{"formula": "amorphous Al44Si38Y18 oxide", "xc": "ML-r2SCAN", "remark": "a learned potential made the glass", "predicted electronic gap counting tail states [eV]": 4.52}